Estimates, from a fitted model

Columns: ML-estimated lattice constant c [angstroms]; ML-estimated heat of formation [eV/atom]; ML-estimated thermal conductivity [W/m·K]; ML-estimated Debye temperature θ_D [kelvins]
K3Ca3AlSb4 [P63mc, no. 186] 7.90 -0.8 1.11 210
Ba2Nb0.8Ta0.2O2Cu1.5Se2 [I4/mmm] 21.77 -2.0 1.20 240
HgGeO3 [R-3c] 13.62 -1.3 4.72 340
Ta4Ir5 [I4/m, no. 87] 5.81 -0.60 11.2 280